However they are worded, all statements below give machine-learned estimates of the named method's results, not calculations or measurements. Some random noise has been added.

Applied to SiGe, ordered as zinc blende (the real alloy is random) containing P on the Ge sublattice and one vanadium atom in place of a host Ge atom as nearest neighbours, estimated HSE06 gives the neutral complex binding energy as 0.8 eV.
We consider an overlayer of Cu3Au(111) on Ni2Si(101) (Co2Si structure) with 9.5 O atoms per square nanometre at the buried interface (remark: not checked against measurements), for which the estimated r2SCAN interfacial work of separation (both surfaces relaxed, impurity retained by the one that binds it more strongly) is 0.6 J/m².
According to estimated r2SCAN+rVV10, the relaxed separation work (lower of the values for leaving the impurity on the film or on the substrate) for Pd(111) on ZrO2(111) (baddeleyite structure) with a sheet density of 7.1e14 N atoms per cm² trapped beneath the film (remark: this method failed a lab check: a work of adhesion's change between two substrates) equals about 0.5 J/m2.
For a defect pair in Ge (Fd-3m) with Cu at a site normally held by Ge next to Hf at a site normally held by Ge, the pair binding energy (energy of the isolated neutral defects minus that of the neutral pair) at the estimated HSE06 level of theory is 1.0 eV.
Density functional theory with estimated r2SCAN puts the film-substrate work of separation (including relaxation, with the impurity remaining on the surface where it is more stable) for the Mo(110)-on-rock salt-type TaN(001) interface carrying 9.4e14 B atoms per square centimetre (remark: not checked against measurements) at about 3.59 J/m².
In the case of a substitutional B atom at the interface of Si(111) with an overlayer of YTe (remark: an idealized interface), the interfacial segregation energy from estimated r2SCAN is about -0.53 eV.
Evaluating the defect-defect binding energy for Bi substituting for As in the first coordination shell of P substituting for As in BAs (F-43m) (remark: all defects neutral) with estimated HSE06 gives 0.4 eV.
